Crystal; Symmetry; System; Method; Remark; Result
Br3 Cl1 Cs1 Mg1 Na1; P-1; -; ML-r²SCAN; -; electronic permittivity by r2SCAN 2.7
Co6 Mo1 V5; Cmmm; -; ML-r2SCAN, quasi-harmonic to first order; -; mean linear thermal expansion at 300 K by r2SCAN 8 10⁻⁶/K
C28H32O4S2; P-1; neutral oxygen-site vacancy, O-rich growth conditions; ML-r²SCAN; -; formation energy 2.5 eV
hafnium strontium zirconium oxynitride glass (Sr/(Hf+Sr+Zr) = 0.3, Zr/(Hf+Sr+Zr) = 0.19, N/(N+O) = 0.1); -; -; ML-r2SCAN+rVV10; a learned potential made the glass; density 7.1 g/cm³